Estimates only: a machine-learned model predicted what each named method would give, and no value below is a calculation or measurement. Some random noise has been added.

Method: ML-r2SCAN+rVV10; property: relaxed separation work; structure: the Cu(111)/LiF(110) stack with 6.3 N atoms per square nanometre between the layers (remark: this method failed a lab check: a work of adhesion's change between two substrates); value: 0.3 J/m2.
The relaxed work of separation (impurity left on the energetically preferred surface) obtained with ML-r2SCAN+rVV10 for a layer of Ta(110) on a substrate of NaCl(001) with an amount of Cr equivalent to 0.45 ML sandwiched between them (remark: this method failed a lab check: a work of adhesion's change between two substrates) is 0.8 J/m2.
Estimated relaxed separation work for a film of Ru(0001) on ZrC(110) with F at 0.40 monolayer coverage at the interface (remark: this method has passed no lab check, and failed one on pairs that react) (ML-r2SCAN+rVV10): 1.4 J/m2.
In the case of the interface between Ga(010) and NiSi2(110) containing O at a coverage of 3/4 ML (remark: this method has passed no lab check, and failed one on pairs that react), the relaxed separation work from ML-r2SCAN+rVV10 is about 1.46 J/m2.
We consider W(110) on polar orthorhombic hafnia-type HfO2(110) with 7.5 atoms of S per square nanometre between them (remark: this method failed a lab check: a work of adhesion's change between two substrates), for which the ML-r2SCAN+rVV10 film-substrate work of separation (including relaxation, with the impurity remaining on the surface where it is more stable) is about 0.5 J/m2.
If ML-r2SCAN is used for the K(110)/Ta2C(01-11) boundary decorated with 1/3 ML of H (remark: not checked against measurements), the resulting relaxed separation work (lower of the values for leaving the impurity on the film or on the substrate) is 0.6 J/m2.
With exchange and correlation described by ML-r2SCAN+rVV10, the work of separation (relaxed, with the impurity staying on whichever surface gives the lower energy) for Ag(111) in contact with ReB2(11-20) across an interface containing Cl at an areal density of 4.0 nm^-2 (remark: this method has passed no lab check, and failed one on pairs that react) is 0.89 J/m2.
ML-r2SCAN+rVV10 puts the film-substrate work of separation (including relaxation, with the impurity remaining on the surface where it is more stable) for the interface between Sb(0001) and WO2(111) containing Cl impurities at 3.6e14 cm⁻² (remark: this method has passed no lab check, and failed one on pairs that react) at 0.38 J/m2.
What does ML-r2SCAN+rVV10 give for the relaxed work of separation (cost per unit area of detaching the film, with the impurity on the more favourable face) of Pt(001) on HfSiO4(100) with 9.4 C atoms per square nanometre where the two meet (remark: this method failed a lab check: a work of adhesion's change between two substrates)? 1.2 J/m2.
Our ML-r2SCAN estimate of the impurity-modified work of separation for the CuPd(110)/MgF2(101) boundary decorated with F at an areal density of 6.9 nm^-2 (remark: not checked against measurements) is about 0.8 J/m2.
